Surrogate-model predictions

surrogate r2SCAN predicts that Fe_Al with a neighbouring V_Al [-2] in Al2O3 (C2/m) (θ-phase) has a migration barrier of 2.69 eV. ML-estimated HSE06 predicts that the first-neighbour pair formed by the Zn_Al substitutional defect and As substituting for N in wurtzite AlN has a neutral binding energy of 1.63 eV.